# Approximate values from a learned model (not calculations)

Calculations on ordered Mg0.5Hg0.5SnP2 [P21/m] with ML-r2SCAN, quasi-harmonic to first order yield a mean linear thermal expansion at 300 K by r2SCAN of 5.8 10⁻⁶/K.